Learned estimates of DFT results for known or invented materials:

At the ML-r2SCAN meta-GGA level, lanthanum dissolved at low concentration in Rh shows an enthalpy of solution from the pure element of 0.44 eV.

According to ML-r²SCAN+rVV10 with HSE06 band edges, the BiOI monolayer/Cu₃Au(111) interface (remark: this method failed a lab check) has a barrier height Φ_Bn of -0.45 eV.